## Re₂P contact on O-terminated diamond(001)
ML-r2SCAN with HSE06 band edges results
remark: this method failed a lab check
electron barrier: 3.14 eV

## amorphous Zr₀.₅₂Ti₀.₄₈O₂
ML-r2SCAN results
remark: a learned potential made the glass
static dielectric constant: 26.6

## C2/c Nb2O5(001) on I4/mcm SrS2(100)
ML-r2SCAN+rVV10 with HSE06 band edges results
valence offset (film less substrate): -3.55 eV

## KNaAs2O6 (space group R-3)
ML-vdW-DF3-opt2 results
predicted band gap: 3.41 eV

## amorphous S₀.₈₉Sb₀.₁₁
ML-r2SCAN results
remark: a learned potential made the glass
static dielectric constant: 7.15

## amorphous Se₀.₂₉Si₀.₂₆Ge₀.₂₅Te₀.₂
ML-HSE06 results
remark: a learned potential made the glass
predicted gap without tail states: 1.77 eV

## Ge in Co at 450 K
ML-r2SCAN results
free energy of segregation to grain boundaries: -0.33 eV

## Pd₁₅Ag₂YBa (space group P3̄m1, #164)
ML-PBEsol results
resistivity at 300 K: 38.2 μΩ cm

## SrLaMgTaO6 (space group Pc), Li on Mg's site
ML-r2SCAN with HSE06 band edges results
remark: further charges may be stable
transition level above valence band (0/-1): 1.00 eV

## Al₂La₂SrO₇ (space group I4/mmm, #139), La vacancy migration, ion charge: 2, path: the easiest
ML-HSE06 on a learned potential's paths results
migration barrier: 3.18 eV

## silicon arsenide (space group C2/m, #12), N-on-As substitution, in the growth limit that most favours this defect
ML-r2SCAN+rVV10 with HSE06 band edges results
remark: further charges may be stable
formation energy with Fermi level in mid gap: 1.70 eV

## Hf₂Ra₃O₇ (space group I4/mmm, #139)
ML-r2SCAN+rVV10 results
predicted band gap: 4.17 eV

## PtMo₂Ti₈ (space group R3m, #160), Mo–Ti exchange defect, charge: 0
ML-r2SCAN results
energy to exchange two nearby atoms: -0.17 eV

## tungsten contact on zinc oxide (0001)
ML-r2SCAN results
interface energy: -0.11 J/m²

## silicon in hexagonal close-packed cobalt at 400 K
ML-r2SCAN results
free energy of segregation to grain boundaries: -0.28 eV

## Mg0.25Zn0.75O/Mg0.125Zn0.875O on Mg0.375Zn0.625O(0001)
ML-HSE06 + spin-orbit coupling results
remark: this method failed a lab check
hole barrier from the first layer into the second: -0.11 eV